crystal; method; remark; total dielectric constant (electronic + ionic)
Si0.55B0.32La0.13O1.45N0.217 glass; ML-r²SCAN; a learned potential made the glass; 6.6
Ga9Sb52Se39 glass (at.%); ML-r²SCAN; a learned potential made the glass; 32